Machine-learning estimates for known or invented materials (not first-principles results):

1. BiZnS2 (space group Pnma), (001) slab, from the bulk band edges: ML-HSE06 ionization potential 6.0 eV
2. Pu2PbS5 (space group Pbam), (100) slab, from the bulk band edges: ML-r²SCAN ionization potential 5.3 eV
3. distrontium silicide (space group Pnma), (001) slab, from the bulk band edges: ML-HSE06 ionization potential 2.5 eV
4. LiAgSe (space group P4/nmm), (201) slab, from the bulk band edges: ML-HSE06 ionization potential 5.1 eV
5. sodium bromate (space group R-3c), (0001) slab, from the bulk band edges: ML-HSE06 ionization potential 7.0 eV
6. C16H24Br2O8 (space group P-1), (110) slab, from the bulk band edges: ML-r²SCAN ionization potential 6.0 eV
7. Y2ZnF8 (space group I-4), (100) slab, from the bulk band edges: ML-r²SCAN ionization potential 9.7 eV
8. Li2Ge2O5 (space group Imm2), (021) surface, from the bulk band edges: ML-r2SCAN+U ionization potential 7.1 eV
9. LiBiTiO4 (space group P2/c), (100) slab, from the bulk band edges: ML-r²SCAN ionization potential 5.3 eV
10. Sn14H16F2O8Mg (space group P-1), (120) slab, from the bulk band edges: ML-r2SCAN+rVV10 ionization potential 5.0 eV
11. Sn2H3I (space group P-3m1), (10-11) slab, from the bulk band edges: ML-HSE06 ionization potential 5.0 eV
12. aluminum selenide (space group P-3m1), (01-12) slab, from the bulk band edges: ML-HSE06 ionization potential 6.2 eV
13. SmAsSe3S (space group P-1), (111) slab, from the bulk band edges: ML-HSE06 (remark: 4f levels left out) ionization potential 6.2 eV
14. Gd2AsO2 (space group P-1), (011) slab, from the bulk band edges: ML-r²SCAN ionization potential 3.9 eV
15. Ba4As2O (space group Cmce), (311) surface, from the bulk band edges: ML-HSE06 ionization potential 2.6 eV
16. bismuth antimonate (space group C2/c), (100) slab, from the bulk band edges: ML-HSE06 ionization potential 6.3 eV
17. Zn2Ta2O7 (space group C2/m), (10-1) slab, from the bulk band edges: ML-HSE06 ionization potential 8.7 eV
18. B2Mo3O12 (space group Pbcn), (010) slab, from the bulk band edges: ML-HSE06 ionization potential 10.4 eV
19. Rb2NaMnF6 (space group I4/mmm), (101) slab, from the bulk band edges: ML-HSE06 ionization potential 5.7 eV
20. YCuS2 (space group R-3m), (01-18) surface, from the bulk band edges: ML-HSE06 ionization potential 5.9 eV
21. MgZnCl4 (space group P21/c), (110) slab, from the bulk band edges: ML-HSE06 ionization potential 9.1 eV
22. mercuric oxide (space group Pnma), (011) slab, from the bulk band edges: ML-HSE06 ionization potential 6.9 eV
23. Na3SnSbS5 (space group R3m), (01-15) slab, from the bulk band edges: ML-HSE06 ionization potential 5.0 eV
24. RbCu2PaS4 (space group Cmcm), (001) slab, from the bulk band edges: ML-HSE06 ionization potential 4.2 eV
25. C18H20N2O6S2 (space group C2), (101) slab, from the bulk band edges: ML-HSE06 ionization potential 6.4 eV
26. MgTiCoO4 (space group P63/mmc), (10-12) slab, from the bulk band edges: ML-HSE06 ionization potential 6.3 eV
27. CaLaO2(O2) (space group Cm), (111) slab, from the bulk band edges: ML-r2SCAN+rVV10 ionization potential 5.0 eV
28. SrRhTeO6 (space group P-31c), (10-10) slab, from the bulk band edges: ML-r²SCAN ionization potential 4.9 eV
29. famatinite-type InGa3N4, (102) slab, from the bulk band edges: ML-HSE06 ionization potential 6.2 eV
30. SrGe2O5 (space group C2/c), (110) surface, from the bulk band edges: ML-HSE06 ionization potential 8.4 eV
31. lanthanum niobate (space group C2/c), (30-1) slab, from the bulk band edges: ML-HSE06 ionization potential 7.8 eV
32. Ca3SnO3Te (space group Pmn21), (010) surface, from the bulk band edges: ML-HSE06 ionization potential 4.4 eV